Values estimated by a neural network for real and hypothetical materials (not simulated directly)

[ML-r2SCAN] CdGaSbTe in I212121, Sb–Ga exchange defect, charge: 0: defect formation energy E_form of a closely spaced antisite pair = 1.79 eV
[ML-r2SCAN] Ti5Ir3PdPt in R-3, Ir–Ti exchange defect, charge: 0: defect formation energy E_form of a closely spaced antisite pair = 1.10 eV
[ML-r2SCAN] HfGe in Cmcm, Ge and Hf on each other's sites, charge: 0: defect formation energy E_form of a closely spaced antisite pair = 4.76 eV
[ML-r2SCAN] VCr4Al in F-43m, V and Cr on each other's sites, charge: 0: defect formation energy E_form of a closely spaced antisite pair = 0.17 eV
[ML-r²SCAN+rVV10] K4Ba4GaSb5 in C2/c, K–Ba exchange defect, charge: 0: defect formation energy E_form of a closely spaced antisite pair = 0.27 eV
[ML-r2SCAN] Zn4TiN4 in P-1, Zn and Ti on each other's sites, charge: 0: defect formation energy E_form of a closely spaced antisite pair = 1.27 eV
[ML-r2SCAN] In2MoO6 in P321, In and Mo on each other's sites, charge: 0: defect formation energy E_form of a closely spaced antisite pair = 1.80 eV
[ML-r²SCAN+rVV10] Sn4Se3Te in P-1, Te–Se exchange defect, charge: 0: defect formation energy E_form of a closely spaced antisite pair = 0.04 eV
[ML-r2SCAN] Na2TlVO4 in I-42m, sodium–vanadium anti-site defect pair, charge: 0: defect formation energy E_form of a closely spaced antisite pair = 3.78 eV
[ML-r2SCAN] Mg3Sc4Be2N4O5 in P21/m, N and Sc on each other's sites, charge: 0: defect formation energy E_form of a closely spaced antisite pair = 9.69 eV
[ML-r2SCAN] Ti3TaO7 in P-1, Ti–Ta exchange defect, charge: 0: defect formation energy E_form of a closely spaced antisite pair = -0.10 eV
[ML-r2SCAN] Nb3AsN in Cmcm, N–As exchange defect, charge: 0: defect formation energy E_form of a closely spaced antisite pair = 3.21 eV
[ML-r2SCAN] Li3TlGa2O6 in P-31m, Li–Ga exchange defect, charge: 0: defect formation energy E_form of a closely spaced antisite pair = 0.96 eV
[ML-r2SCAN] Cu3Mg in Pm-3m, Mg–Cu exchange defect, charge: 0: defect formation energy E_form of a closely spaced antisite pair = 0.42 eV
[ML-r2SCAN] Ta3Ge in Immm, Ge–Ta exchange defect, charge: 0: defect formation energy E_form of a closely spaced antisite pair = 1.80 eV
[ML-r²SCAN+rVV10] MgMn6CdSe8 in P312, Cd and Mn on each other's sites, charge: 0: defect formation energy E_form of a closely spaced antisite pair = 0.04 eV
[ML-r2SCAN] La5Ga3 in I4/mcm, Ga and La on each other's sites, charge: 0: defect formation energy E_form of a closely spaced antisite pair = 1.65 eV
[ML-r2SCAN] VMoTe4 in Cm, Mo–Te exchange defect, charge: 0: defect formation energy E_form of a closely spaced antisite pair = 4.65 eV
[ML-r2SCAN] PrCu4Ta8 in I4/mmm, Ta–Cu exchange defect, charge: 0: defect formation energy E_form of a closely spaced antisite pair = 0.85 eV
[ML-r²SCAN+U] OsVF6 in Fm-3m, osmium–vanadium anti-site defect pair, charge: 0: defect formation energy E_form of a closely spaced antisite pair = 1.93 eV
[ML-r2SCAN] Y3RhIn3Ge2 in P-62m, Y and Rh on each other's sites, charge: 0: defect formation energy E_form of a closely spaced antisite pair = 3.14 eV
[ML-r2SCAN] monocalcium aluminate (CaAl2O4) in Pnma, Al–Ca exchange defect, charge: 0: defect formation energy E_form of a closely spaced antisite pair = 3.75 eV
[ML-r2SCAN] NiMg in P4/nmm, Mg–Ni exchange defect, charge: 0: defect formation energy E_form of a closely spaced antisite pair = 1.34 eV
[ML-r2SCAN] SrInAs in P63/mmc, In–Sr exchange defect, charge: 0: defect formation energy E_form of a closely spaced antisite pair = 2.02 eV
[ML-r2SCAN] BaZn3(BO3)2Br2 in P-3, B–Zn exchange defect, charge: 0: defect formation energy E_form of a closely spaced antisite pair = 2.62 eV
[ML-r2SCAN] Sr3SbO3 in C2/m, Sb and Sr on each other's sites, charge: 0: defect formation energy E_form of a closely spaced antisite pair = 4.37 eV
[ML-r2SCAN] Sc3TiN4 in R-3m, Sc–Ti exchange defect, charge: 0: defect formation energy E_form of a closely spaced antisite pair = -0.13 eV
[ML-r²SCAN+rVV10] V5Se2 in I4/mmm, vanadium–selenium anti-site defect pair, charge: 0: defect formation energy E_form of a closely spaced antisite pair = 3.15 eV
[ML-r2SCAN] Gd8Lu7ScO24 in P-1, Gd and Sc on each other's sites, charge: 0: defect formation energy E_form of a closely spaced antisite pair = 0.30 eV
[ML-r2SCAN] V2MoSi in Ama2, Si and V on each other's sites, charge: 0: defect formation energy E_form of a closely spaced antisite pair = 1.90 eV
[ML-r²SCAN+U] Sr3Mn2O8 in R-3m, Sr–Mn exchange defect, charge: 0: defect formation energy E_form of a closely spaced antisite pair = 6.54 eV
[ML-r²SCAN+rVV10] In4P3As in P-43m, As–P exchange defect, charge: 0: defect formation energy E_form of a closely spaced antisite pair = -0.05 eV